Predictions of a model fitted to DFT (not calculations):

* CrO7Sc3 [Cmcm, orthorhombic]: ML-r2SCAN wavenumber ν̃ of the most intense IR line 273 cm⁻¹
* ordered Hg0.5Zn0.5Se [R3m, rhombohedral]: ML-r²SCAN+rVV10 and r²SCAN wavenumber ν̃ of the most intense IR line 168 cm⁻¹
* BiF5Mn [P4/mmm, tetragonal]: ML-PBEsol+U wavenumber ν̃ of the most intense IR line 239 cm⁻¹
* B2O12W3 [P1, triclinic]: ML-r²SCAN+U and HSE06 wavenumber ν̃ of the most intense IR line 1209 cm⁻¹
* ordered Mg0.5Cd0.5O [R-3m, rhombohedral]: ML-r2SCAN wavenumber ν̃ of the most intense IR line 328 cm⁻¹
* BGaO4Sr [C2, monoclinic]: ML-r2SCAN wavenumber ν̃ of the most intense IR line 1061 cm⁻¹
* MnS4Sb2 [Pnma, orthorhombic]: ML-r²SCAN and PBEsol+U wavenumber ν̃ of the most intense IR line 138 cm⁻¹
* As2Cd2Mg [P-3m1, trigonal]: ML-r2SCAN wavenumber ν̃ of the most intense IR line 139 cm⁻¹
* La2OSe2 [I4/mmm, tetragonal]: ML-r2SCAN wavenumber ν̃ of the most intense IR line 284 cm⁻¹
* F6SeSi [P-1, triclinic]: ML-r²SCAN+U and HSE06 wavenumber ν̃ of the most intense IR line 667 cm⁻¹
* Ag3P6Sn5 [I-43m, cubic]: ML-r2SCAN wavenumber ν̃ of the most intense IR line 310 cm⁻¹
* AsCuSe2 [I-42d, tetragonal]: ML-r2SCAN wavenumber ν̃ of the most intense IR line 196 cm⁻¹
* MoO6Sr2Zn [P-1, triclinic]: ML-r2SCAN wavenumber ν̃ of the most intense IR line 448 cm⁻¹
* ordered Sn0.5Ge0.5F3 [P2_1, monoclinic]: ML-r2SCAN wavenumber ν̃ of the most intense IR line 533 cm⁻¹
* Sr2CaNb4O8Te [P21/m]: ML-r2SCAN wavenumber ν̃ of the most intense IR line 499 cm⁻¹
* Fe16GeRb4Te19 [C2, monoclinic]: ML-r²SCAN and HSE06 wavenumber ν̃ of the most intense IR line 204 cm⁻¹
* BBa2RbS8Si2 [Pna2_1, orthorhombic]: ML-r²SCAN+rVV10 and r²SCAN wavenumber ν̃ of the most intense IR line 654 cm⁻¹
* Ba2CaOSb2Sr [Immm, orthorhombic]: ML-r²SCAN+rVV10 and r²SCAN wavenumber ν̃ of the most intense IR line 238 cm⁻¹
* BaV2O6 [C222]: ML-r2SCAN wavenumber ν̃ of the most intense IR line 719 cm⁻¹
* CaEuO10Si4 [C2, monoclinic]: ML-r2SCAN wavenumber ν̃ of the most intense IR line 985 cm⁻¹
* F4SrZn [I4_1/a, tetragonal]: ML-r2SCAN wavenumber ν̃ of the most intense IR line 381 cm⁻¹
* Na2Se3Zr [C2/m, monoclinic]: ML-r2SCAN wavenumber ν̃ of the most intense IR line 140 cm⁻¹
* BeCa2F6 [P4_2/mnm, tetragonal]: ML-r²SCAN+U and HSE06 wavenumber ν̃ of the most intense IR line 664 cm⁻¹
* CsHoSe2 [P6_3/mmc, hexagonal]: ML-r²SCAN+rVV10 and r²SCAN wavenumber ν̃ of the most intense IR line 129 cm⁻¹